## MgBa$_{2}$C$_{6}$O$_{6}$N$_{6}$ [R-3, no. 148], vanadium incorporated on the Mg sublattice
ML-HSE06 results
remark: further charges may be stable
charge-state transition level (0/+) referenced to the VBM: 2.7 eV

## Mo$_{2}$CuBiO$_{8}$ [P-1, no. 2], Bi antisite on the Cu site ($\mathrm{Bi_{Cu}}$)
ML-r2SCAN with HSE06 band edges results
remark: further charges may be stable
charge-state transition level (0/+) referenced to the VBM: 1.7 eV

## BeZnSe$_{2}$ [I-42d, no. 122], Gd incorporated on the Zn sublattice ($\mathrm{Gd_{Zn}}$)
ML-HSE06 results
remark: further charges may be stable; 4f levels left out
charge-state transition level (0/+) referenced to the VBM: 3.0 eV

## SnC [F-43m, no. 216], P incorporated on the C sublattice ($\mathrm{P_{C}}$)
ML-r2SCAN results
remark: further charges may be stable
charge-state transition level (0/+) referenced to the VBM: 1.1 eV

## MgWO$_{4}$·H$_{2}$O [P-1, no. 2], W antisite on the Mg site ($\mathrm{W_{Mg}}$)
ML-HSE06 results
remark: further charges may be stable
charge-state transition level (0/+) referenced to the VBM: 5.2 eV

## MgCu$_{2}$SiSe$_{3}$S [Cm, no. 8], P incorporated on the Si sublattice ($\mathrm{P_{Si}}$)
ML-r2SCAN with HSE06 band edges results
remark: further charges may be stable
charge-state transition level (0/+) referenced to the VBM: 1.3 eV

## TaLaBa$_{2}$O$_{6}$ [Fm-3m, no. 225], native O interstitial ($\mathrm{O_{i}}$)
ML-r2SCAN with HSE06 band edges results
remark: further charges may be stable
charge-state transition level (0/+) referenced to the VBM: 0.8 eV

## GaN [F-43m, no. 216], N antisite on the Ga site ($\mathrm{N_{Ga}}$)
ML-DD-RSH-CAM results
remark: further charges may be stable
charge-state transition level (0/+) referenced to the VBM: 2.3 eV

## ordered CdTe$_{0.5}$S$_{0.5}$ [P3m1, no. 156], native Te interstitial ($\mathrm{Te_{i}}$)
ML-DD-RSH-CAM results
remark: further charges may be stable
charge-state transition level (0/+) referenced to the VBM: 0.5 eV

## GaSiSe$_{3}$ [C2/m, no. 12], Br incorporated on the Se sublattice ($\mathrm{Br_{Se}}$)
ML-HSE06 results
remark: further charges may be stable
charge-state transition level (0/+) referenced to the VBM: 1.5 eV

## Sn$_{3}$SrS$_{4}$ [Pm, no. 6], Gd incorporated on the Sn sublattice ($\mathrm{Gd_{Sn}}$)
ML-r2SCAN+rVV10 with HSE06 band edges results
remark: further charges may be stable; 4f levels left out
charge-state transition level (0/+) referenced to the VBM: 1.1 eV

## orthorhombic Ru$_{2}$Ge$_{3}$, Li interstitial ($\mathrm{Li_{i}}$)
ML-HSE06 results
remark: further charges may be stable
charge-state transition level (0/+) referenced to the VBM: 0.9 eV

## HgCdSeS [R3m], F on S's site
ML-r2SCAN+rVV10 with HSE06 band edges results
remark: further charges may be stable
charge-state transition level (0/+) referenced to the VBM: 0.7 eV

## Dy4TeSeS4 [Cm], Te on S's site
ML-DD-RSH-CAM results
remark: further charges may be stable; 4f levels left out
charge-state transition level (0/+) referenced to the VBM: 0.1 eV

## GaMg$_{2}$SbP$_{4}$ [Pmn2$_{1}$, no. 31], missing Sb atom ($\mathrm{v_{Sb}}$)
ML-HSE06 results
remark: further charges may be stable
charge-state transition level (0/+) referenced to the VBM: 1.3 eV

## AlBa$_{3}$N$_{3}$ [Cmce, no. 64], N antisite on the Al site ($\mathrm{N_{Al}}$)
ML-r2SCAN+rVV10 with HSE06 band edges results
remark: further charges may be stable
charge-state transition level (0/+) referenced to the VBM: 1.1 eV